Approximate values from a learned model for real and hypothetical materials.

At the ML-HSE06+SOC level, ZnO/In0.1875Ga0.8125N, pseudomorphic on Al0.0625Ga0.9375N(0001) (remark: this method failed a lab check) shows a CBM of In0.1875Ga0.8125N relative to ZnO of -0.18 eV.

At the ML-HSE06+SOC level, Si0.84375Ge0.15625/Si0.3125Ge0.6875, pseudomorphic on Ge(110) (remark: this method failed a lab check) shows a CBM of Si0.3125Ge0.6875 relative to Si0.84375Ge0.15625 of 0.33 eV.

According to ML-HSE06+SOC, InAs/In0.6875Al0.1875Ga0.125P, pseudomorphic on InP(001) (remark: this method failed a lab check) has a CBM of In0.6875Al0.1875Ga0.125P relative to InAs of 0.74 eV.

At the ML-HSE06+SOC level, Cd0.125Zn0.875O/Al0.375Ga0.625N, pseudomorphic on Al0.6875Ga0.3125N(0001) (remark: this method failed a lab check) shows a CBM of Al0.375Ga0.625N relative to Cd0.125Zn0.875O of 1.19 eV.